Estimates from a network trained on simulations:

Calculations on Ta3O [P63/mmc] with ML-r²SCAN yield an electronic DOS g(E$_F$) of 0.49 per eV per atom.
Calculations on the titanium self-interstitial (Ti$_{i}$) in SnTi$_2$O$_5$ [Pbca] (optimal growth conditions for forming the defect) with ML-r²SCAN with HSE06 band edges (remark: further charges may be stable) yield a formation energy at the VBM for charge state +2 of 0.6 eV.